Estimated by a model fitted to DFT

Within surrogate r2SCAN+rVV10, MgCl₂(0001) (P3̄m1) covered by Nb₃Pt(100) (Pm3̄n) (remark: this method failed a lab check: work of separation) is found to have a work of separation of 0.4 J/m². Within surrogate r2SCAN+rVV10, I4/mcm CuAl2(110) on Pm-3m ScAl3(100) is found to have a work of separation of 2.3 J/m². Within surrogate r2SCAN+rVV10, the Rh(001)/Ta-ended TaB₂(0001) interface (remark: this method has passed no lab check, and failed one on pairs that react) is found to have a work of separation of 6.7 J/m². Pm-3m ScAl3(100) on Fm-3m YSe(100) was studied in surrogate r2SCAN+rVV10, where its work of separation equals 1.8 J/m². Within surrogate r2SCAN+rVV10, RbHoO₂(101̄4) (R3̄m) covered by Hf₅Ge₃(0001) (P6₃/mcm) (remark: this method failed a lab check: work of separation) is found to have a work of separation of 1.7 J/m². Within surrogate r2SCAN+rVV10, C(111) (Fd3̄m) covered by PbTe(100) (Fm3̄m) is found to have a work of separation of 2 J/m². the Fe(110)/Na₂O(111) interface was studied in surrogate r2SCAN+rVV10 (remark: this method failed a lab check: a work of adhesion's change between two substrates), where its work of separation equals 0.6 J/m². Within surrogate r2SCAN+rVV10, F-43m BAs(110) on P3221 CaIr2P2(10-10) is found to have a work of separation of 1.2 J/m². Within surrogate r2SCAN+rVV10, Cs₂HgO₂(101) (I4/mmm) covered by TaNi₃(010) (Pmmn) (remark: this method failed a lab check: work of separation) is found to have a work of separation of 1.3 J/m². PbSe(111) (Fm3̄m) covered by BaMg₂As₂(0001) (P3̄m1) was studied in surrogate r2SCAN+rVV10, where its work of separation equals 0.8 J/m². Within surrogate r2SCAN+rVV10, Hf(101̄1) (P6₃/mmc) covered by Cr₃Si(111) (Pm3̄n) is found to have a work of separation of 5 J/m². Pnma Ir2Si(001) on Pm-3n Cr3Si(110) was studied in surrogate r2SCAN+rVV10, where its work of separation equals 5.7 J/m². the Mg(0001)/WB(112) interface was studied in surrogate r2SCAN+rVV10 (remark: this method has passed no lab check, and failed one on pairs that react), where its work of separation equals 2.4 J/m². La(111) (Fm3̄m) covered by ScB₂(101̄1) (P6/mmm) was studied in surrogate r2SCAN+rVV10, where its work of separation equals 2.5 J/m². Pd₃S(110) (Cmcm) covered by TiAlN₂(001) (P4/mmm) [rock salt (100)] was studied in surrogate r2SCAN+rVV10, where its work of separation equals 2.6 J/m². P-3m1 CaCd2As2(0001) on Fmmm Rb2P3(111) was studied in surrogate r2SCAN+rVV10, where its work of separation equals 0.5 J/m². Within surrogate r2SCAN+rVV10, Sr(001) on Ti-ended Ti2GaC(0001) (211 MAX structure) (remark: this method has passed no lab check, and failed one on pairs that react) is found to have a work of separation of 1.7 J/m². Within surrogate r2SCAN+rVV10, P-6m2 TaN(11-20) on P63mc InN(10-10) (remark: this method failed a lab check: work of separation) is found to have a work of separation of 2.4 J/m². Within surrogate r2SCAN+rVV10, WB₂(0001) (P6₃/mmc) covered by ScB₁₂(110) (Fm3̄m) is found to have a work of separation of 6.1 J/m². the V(110)/TiSi(001) interface was studied in surrogate r2SCAN+rVV10 (remark: this method has passed no lab check, and failed one on pairs that react), where its work of separation equals 4.2 J/m². Pm-3m ZrIr3(111) on Pm-3m Fe4N(111) was studied in surrogate r2SCAN+rVV10, where its work of separation equals 5.5 J/m². Ni₃B(010) (Pnma) covered by WB(001) (I4₁/amd) was studied in surrogate r2SCAN+rVV10, where its work of separation equals 5.5 J/m². Ir₂Si(001) (Pnma) covered by NbN(101̄0) (P6̄m2) was studied in surrogate r2SCAN+rVV10, where its work of separation equals 2.3 J/m². Ir₄Si₅(100) (P2₁/m) covered by La(0001) (P6₃/mmc) was studied in surrogate r2SCAN+rVV10, where its work of separation equals 3.7 J/m². Within surrogate r2SCAN+rVV10, Immm Li2PdO2(001) on Pnma Bi2S3(100) is found to have a work of separation of 0.4 J/m². Within surrogate r2SCAN+rVV10, CaNb₂O₆(010) (Pbcn) covered by NdAlO₃(101̄4) (R3̄c) is found to have a work of separation of 2 J/m². Ir(111) on YAlO3(001) (orthorhombic perovskite structure) was studied in surrogate r2SCAN+rVV10 (remark: this method failed a lab check: a work of adhesion's change between two substrates), where its work of separation equals 1.6 J/m². Ru(0001) (P6₃/mmc) covered by K(110) (Im3̄m) was studied in surrogate r2SCAN+rVV10, where its work of separation equals 1.2 J/m². Within surrogate r2SCAN+rVV10, Pm-3n Nb3Pt(110) on P-43m Cu3VS4(110) (remark: this method failed a lab check: work of separation) is found to have a work of separation of 2.9 J/m². Within surrogate r2SCAN+rVV10, ZrPtGe(001) (Pnma) covered by NdSb(100) (Fm3̄m) is found to have a work of separation of 1.9 J/m². Within surrogate r2SCAN+rVV10, LiF(100) (Fm3̄m) covered by NiGe(001) (Pnma) (remark: this method failed a lab check: work of separation) is found to have a work of separation of 0.3 J/m². Within surrogate r2SCAN+rVV10, Al₅C₃N(0001) (P6₃/mmc) covered by Pd(100) (Fm3̄m) (remark: this method failed a lab check: work of separation) is found to have a work of separation of 2.7 J/m².